ML-HSE06 predicts that LaInAs2 in Pna21 has an estimated bandgap energy of 1.01 eV.
ML-r²SCAN gives KBaScMoO6 in P4/nmm a K0 of 154 GPa.
ML-r²SCAN predicts that Bi2Co4Sb2Zr3 in I-42m (remark: without LO-TO splitting) has a highest optical phonon frequency at Γ of 252 cm^-1.
ML-r²SCAN+rVV10 gives amorphous Ge40Zr33Sn14Zn13 oxide (remark: a learned potential made the glass) an E-modulus of 100 GPa.
ML-r²SCAN gives InPd7Ru7Sb in R-3m a mean linear CTE at 300 K of 10.6 10⁻⁶/K.
ML-RPBE gives Co2GaGe2(0001) surface in P-3m1 an Ead of H using RPBE of 0.02 eV.
ML-r²SCAN with HSE06 band edges predicts that a thorium dopant on a zirconium site in OSeZr in P4/nmm (remark: further charges may be stable) has an E(0/+1) - E_VBM of 0.01 eV.
ML-r²SCAN with HSE06's shift gives amorphous Hf51Ta33Nb16 oxide (remark: a learned potential made the glass; this method failed a lab check) an estimated E_Tauc of 4.49 eV.